Machine-learning estimates, not calculations

{"compound": "zircon-type HfSiO4", "system": "Se on O's site next to a vacancy of Hf", "method": "ML-predicted HSE06", "remark": "shallow levels aren't counted", "ε(-2/-3) referenced to the valence band edge [eV]": 3.54}
{"compound": "BeO", "system": "P on interstitial sites in the -1 charge state, wurtzite", "method": "estimated HSE06", "kinetic barrier to long-range diffusion [eV]": 1.49}